Estimated by a model fitted to DFT

Q: What does ML-estimated r2SCAN+rVV10 give for monoclinic Nb2Se(001) with a body-centered cubic W(110) overlayer?
A: The work per unit area to separate the interface into two free surfaces is 2.52 J/m².

Q: What does ML-estimated r2SCAN+rVV10 give for hexagonal K3As(0001) with a monoclinic MoO2(10-1) overlayer (remark: this method failed a lab check: work of separation)?
A: The work per unit area to separate the interface into two free surfaces is 1.04 J/m².

Q: What does ML-estimated r2SCAN+rVV10 give for Fm-3m LiH(100) on Pm-3m SrTiO3(100)?
A: The work per unit area to separate the interface into two free surfaces is 1.55 J/m².

Task: estimate the ML-estimated r2SCAN+rVV10 result for cubic PbTe(100) with a rhombohedral ScAlCO(01-12) overlayer.
Answer: work per unit area to separate the interface into two free surfaces 0.44 J/m²

Q: What does ML-estimated r2SCAN+rVV10 give for P63/mmc NiAs(10-10) on Cmcm Pd3S(001)?
A: The work per unit area to separate the interface into two free surfaces is 2.19 J/m².

Task: estimate the ML-estimated r2SCAN+rVV10 result for hexagonal MgTe(10-10) with an orthorhombic LaRh(001) overlayer (remark: this method failed a lab check: work of separation).
Answer: work per unit area to separate the interface into two free surfaces 1.2 J/m²

Q: What does ML-estimated r2SCAN+rVV10 give for tetragonal WSi2(001) with a cubic YPt3(100) overlayer?
A: The work per unit area to separate the interface into two free surfaces is 4.75 J/m².

Task: estimate the ML-estimated r2SCAN+rVV10 result for Fm-3m YH2(110) on P63/mmc Re(10-10).
Answer: work per unit area to separate the interface into two free surfaces 2.51 J/m²

Task: estimate the ML-estimated r2SCAN+rVV10 result for tetragonal MnO2(100) with a tetragonal SrS2(112) overlayer.
Answer: work per unit area to separate the interface into two free surfaces 1.22 J/m²

Q: What does ML-estimated r2SCAN+rVV10 give for cubic CdTe(111)B with a cubic HoTl(111) overlayer (remark: this method failed a lab check: work of separation)?
A: The work per unit area to separate the interface into two free surfaces is 1.58 J/m².

Task: estimate the ML-estimated r2SCAN+rVV10 result for Fe(110) on MoO2(010) (tugarinovite structure) (remark: this method has passed no lab check, and failed one on pairs that react).
Answer: reversible work per unit area to separate the interface into two free surfaces 2.37 J/m²

Task: estimate the ML-estimated r2SCAN+rVV10 result for C2/m NbAs2(20-1) on R-3m AgInO2(01-12) (remark: this method failed a lab check: work of separation).
Answer: work per unit area to separate the interface into two free surfaces 1.51 J/m²

Task: estimate the ML-estimated r2SCAN+rVV10 result for P-6m2 MoP(10-10) on I4/mmm Gd2BiO2(103).
Answer: work per unit area to separate the interface into two free surfaces 1.47 J/m²

Q: What does ML-estimated r2SCAN+rVV10 give for hexagonal Cr2AlC(0001) with an orthorhombic BaAg2(011) overlayer?
A: The work per unit area to separate the interface into two free surfaces is 2.06 J/m².

Q: What does ML-estimated r2SCAN+rVV10 give for tetragonal Bi2O2Te(101) with a trigonal HfTe2(0001) overlayer (remark: this method failed a lab check: work of separation)?
A: The work per unit area to separate the interface into two free surfaces is 0.33 J/m².

Q: What does ML-estimated r2SCAN+rVV10 give for rhombohedral Sb2Te3(0001) with a B2 ThTe(111) overlayer (remark: this method failed a lab check: work of separation)?
A: The work per unit area to separate the interface into two free surfaces is 2.24 J/m².